Machine-learning estimates for real and hypothetical materials (not calculations):

| Crystal | Space group | Case | Functional | Remark | Result |
|---|---|---|---|---|---|
| CoPt4 | R-3m | (10-11) surface | ML-r2SCAN meta-GGA | - | surface energy σ 1.90 J m-2 |
| GaCuLa2Se5 | Cmc21, no. 36 | Pt_La | ML-r2SCAN+rVV10 with HSE06 band edges | further charges may be stable | donor level (+/0) above E_v 0.29 eV |
| Be (0001)/antifluorite-structured Li2O (110) interface | - | - | ML-r2SCAN+rVV10 with HSE06 band edges | - | Φ_Bn 3.50 eV |
| CaCN2 | R-3m | Si on N's site | ML-HSE06 hybrid DFT | further charges may be stable | acceptor level (0/-) above E_v 2.78 eV |
| Co2Si (100)/CaF2 (111) interface | - | - | ML-r2SCAN+rVV10 with HSE06 band edges | this method failed a lab check | Φ_Bn 3.10 eV |
| BiFeLa3 | Pm-3m, no. 221 | - | ML-r2SCAN+rVV10 | - | modulus of rigidity (G) 29.2 GPa |
| Ta3Au contact to InP (100) | - | - | ML-r2SCAN with HSE06 band edges | this method failed a lab check | Φ_Bn 0.37 eV |
| Sc11C3SeCl11 | P-3m1, no. 164 | - | ML-r2SCAN+D4 | - | modulus of rigidity (G) 24.1 GPa |
| BaP | P63cm | at 300 K | ML-r2SCAN+rVV10 | - | phonon thermal conductivity of the isotopically pure crystal 2.56 W/m-K |
| (0 0 1)-oriented Y2P2H7F3 surface | P-4m2, no. 115 | - | ML-r2SCAN+rVV10 | - | surface energy σ 0.27 J m-2 |
| crystalline Ta3YC4 on an a-Al2O3 substrate | - | - | ML-r2SCAN meta-GGA | a learned potential made the glass; this method failed a lab check | gate electrode EWF 3.73 eV |
| Nb2Hf | I4/mmm, no. 139 | - | ML-r2SCAN meta-GGA | - | modulus of rigidity (G) 31.0 GPa |
| a-Sc0.75Ga0.25Ox | - | - | ML-r2SCAN+rVV10 | a learned potential made the glass | energy of formation from the elements -3.34 eV atom⁻¹ |
| BaPdSn4 | Cmcm | (010) surface | ML-r2SCAN meta-GGA | - | surface energy σ 0.49 J m-2 |
| Au2SrS2 | I41/amd, no. 141 | Li_Sr | ML-r2SCAN+rVV10 with HSE06 band edges | further charges may be stable | acceptor level (0/-) above E_v 0.08 eV |
| monolayer MoTe2 on Sn(100) | - | - | ML-r2SCAN+rVV10 with HSE06 band edges | this method failed a lab check | Φ_Bn 0.56 eV |